Estimated by a model fitted to DFT

ML-predicted DFT-HSE06 predicts that Mo on Zr's site next to Mo on Zr's site in monoclinic ZrO2 (P21/c) (remark: shallow levels aren't counted) has an E(+3/+2) - E_VBM of 2.49 eV.
ML-DFT-HSE06 predicts that the complex formed by Ga-site Na and the H interstitial in beta-gallium oxide has a binding energy Eb (Fermi level at the host's own trapped hole's level, energy cost of separating the pair) of 0.5 eV.
estimated DFT-HSE06 predicts that the complex formed by Ti-site Al and Ti-site Mo in anatase (titanium dioxide) has a binding energy Eb (Al_Ti⁺¹ + Mo_Ti⁺² ⇌ (Al_Ti-Mo_Ti)⁺³, energy cost of separating the pair) of 0.02 eV.
ML-estimated DFT-HSE06 predicts that the complex formed by a Pt substitutional and the Mn interstitial in c-silicon has a binding energy Eb (Fermi level in the middle of the gap, energy cost of separating the pair) of 1.27 eV.
ML-estimated DFT-HSE06 gives the complex formed by O-site N and an O self-interstitial in alpha-quartz silica (#154) (remark: shallow levels aren't counted) an E(-1/-3) - E_VBM of 6.1 eV.
surrogate DFT-HSE06 gives the complex formed by P-site Cl and Ga-site In in cubic gallium phosphide a binding energy Eb (Cl_P⁰ + In_Ga⁰ ⇌ (Cl_P-In_Ga)⁰, energy cost of separating the pair) of 0.43 eV.
estimated DFT-HSE06 predicts that O on Hf's site next to Zr on Hf's site in monoclinic HfO2 (P21/c) has a binding energy Eb (O_Hf⁻¹ + Zr_Hf⁰ ⇌ (O_Hf-Zr_Hf)⁻¹, energy cost of separating the pair) of 0.18 eV.
ML-estimated DFT-HSE06 predicts that Sb on Mg's site next to interstitial Be in MgO (Fm-3m) (remark: shallow levels aren't counted) has an E(-1/-2) - E_VBM of 6.53 eV.
surrogate DFT-HSE06 predicts that the complex formed by Al-site Fe and Al-site Mg in w-aluminum nitride (remark: shallow levels aren't counted) has an E(+1/0) - E_VBM of 0.17 eV.
surrogate DFT-r2SCAN gives the C–vacancy pair moving on the As sublattice in aluminum arsenide (#216) (zinc-blende, charge state -2) a migration barrier of 2.56 eV.
ML-DFT-HSE06 gives the complex formed by Ca-site Ta and the H interstitial in cubic calcium fluoride a binding energy Eb (Ta_Ca⁺³ + H_i⁺¹ ⇌ (Ta_Ca-H_i)⁺⁴, energy cost of separating the pair) of -1 eV.
estimated DFT-HSE06 predicts that K on Al's site next to a vacancy of La in rhombohedral LaAlO3 (R-3c) has a binding energy Eb (Fermi level at the valence band maximum, energy cost of separating the pair) of 2.09 eV.
estimated DFT-HSE06 gives the complex formed by Al-site Ga and Al-site La in alpha-alumina (remark: shallow levels aren't counted) an E(+2/+1) - E_VBM of 0.35 eV.
ML-estimated DFT-HSE06 gives the complex formed by Sr-site C and the Ti vacancy in antiferrodistortive strontium titanate a binding energy Eb (neutral pair from neutral constituents, energy cost of separating the pair) of 2.86 eV.
ML-DFT-HSE06 gives the complex formed by N-site O and the Na interstitial in h-boron nitride a binding energy Eb (O_N⁰ + Na_i⁻¹ ⇌ (O_N-Na_i)⁻¹, energy cost of separating the pair) of 1.82 eV.
ML-DFT-HSE06 gives the complex formed by C-site Ge and the F interstitial in 4H-silicon carbide a binding energy Eb (neutral pair from neutral constituents, energy cost of separating the pair) of 1.3 eV.